Properties predicted by machine learning for known or invented materials:

Rb2CuCl4 [Pnma] by ML-r2SCAN+rVV10 and HSE06 -> optical permittivity ε_opt 2.69
Mn5CoO12 [#12] by ML-hybrid DFT (HSE06) -> optical permittivity ε_opt 6.85